| Crystal | Functional | Remark | Predicted band gap Eg including band-tail states [eV] |
|---|---|---|---|
| glassy Si₀.₇₇Ta₀.₁₅Y₀.₀₈Ox | ML-DFT (r2SCAN) | a learned potential made the glass | 4.19 |
| glassy La₀.₅₇Si₀.₂₈Mg₀.₁₅O₁.₅₇ | ML-DFT (r2SCAN) | a learned potential made the glass | 4.27 |
| amorphous Al52Ga30Sr18 oxide | ML-hybrid DFT (HSE06) | a learned potential made the glass | 4.73 |
| amorphous S93Al7 oxide | ML-DFT (r2SCAN) | a learned potential made the glass | 4.11 |